Estimated by a model fitted to DFT

cadmium(II) telluride (CdTe) [F4̄3m], diffusion of interstitial B, zinc-blende, -1 charge state / estimated DFT (r2SCAN) / migration barrier: 0.77 eV
SiC [P63mc], O migration by the vacancy mechanism, 4H, on C's site, paired with a vacancy of C, charge +1 / surrogate DFT (r2SCAN) / migration barrier: 3.77 eV
zirconium(IV) oxide (ZrO₂) [P4₂/nmc], diffusion of interstitial Cd, tetragonal, neutral / ML-predicted DFT (r2SCAN) / migration barrier: 1.23 eV
diindium trioxide (In₂O₃) [Ia3̄], diffusion of interstitial Fe, bixbyite, +4 charge state / ML-DFT (r2SCAN) / migration barrier: 1.32 eV
LiTaO3 [R3c], As migration by the interstitial mechanism, rhombohedral, charge +1 / surrogate DFT (r2SCAN) / migration barrier: 0.99 eV
GaInAs₂ [P4̄m2], diffusion of interstitial Si, ordered zinc-blende, +4 charge state / ML-estimated DFT (r2SCAN) / migration barrier: 1.42 eV
tin(II) oxide (SnO) [P4/nmm], diffusion of interstitial Ge, tetragonal, +4 charge state / ML-DFT (r2SCAN) / migration barrier: 1.25 eV
zinc monoxide (ZnO) [P6₃mc], diffusion of the In_Zn-v_Zn complex, wurtzite, -1 charge state / surrogate hybrid DFT (HSE06) / migration barrier: 1.26 eV
ZnTe [F-43m], Ta migration by the interstitial mechanism, zinc-blende, charge +2 / ML-hybrid DFT (HSE06) / migration barrier: 1.62 eV
titanium(IV) oxide (TiO₂) [I4₁/amd], diffusion of interstitial P, anatase, -1 charge state / ML-DFT (r2SCAN) / migration barrier: 1.43 eV
BeO [P63mc], W migration by the interstitial mechanism, wurtzite, charge 0 / ML-predicted DFT (r2SCAN) / migration barrier: 1.83 eV
germanium(IV) oxide (GeO₂) [P4₂/mnm], diffusion of interstitial Sb, rutile, +5 charge state / surrogate hybrid DFT (HSE06) / migration barrier: 1.92 eV
hafnium(IV) silicate (HfSiO₄) [I4₁/amd], diffusion of interstitial Mn, zircon-type, +1 charge state / estimated DFT (r2SCAN) / migration barrier: 0.61 eV
carbon (C) [Fd3̄m], diffusion of the Y_C-v_C complex, diamond-cubic, +3 charge state / surrogate DFT (r2SCAN) / migration barrier: 8.67 eV
ZnSe [F-43m], As migration by the vacancy mechanism, zinc-blende, on Se's site, paired with a vacancy of Se, charge +1 / ML-estimated DFT (r2SCAN) / migration barrier: 1.68 eV
Y3Al5O12 [Ia-3d], As migration by the interstitial mechanism, garnet, charge -1 / ML-estimated DFT (r2SCAN) / migration barrier: 0.71 eV
gallium sesquioxide (Ga₂O₃) [C2/m], diffusion of the As_Ga-v_Ga complex, β-phase, -1 charge state / surrogate hybrid DFT (HSE06) / migration barrier: 3.27 eV
tin(IV) oxide (SnO₂) [P4₂/mnm], diffusion of interstitial W, rutile, +4 charge state / ML-predicted DFT (r2SCAN) / migration barrier: 1.48 eV
SiO2 [P3221], Cu migration by the interstitial mechanism, α-quartz, charge 0 / ML-DFT (r2SCAN) / migration barrier: 0.13 eV
magnesium monoxide (MgO) [Fm3̄m], diffusion of interstitial As, rock-salt, +1 charge state / ML-hybrid DFT (HSE06) / migration barrier: 1.01 eV
yttrium oxide fluoride (YOF) [R3̄m], diffusion of interstitial Br, rhombohedral, -1 charge state / estimated DFT (r2SCAN) / migration barrier: 1.49 eV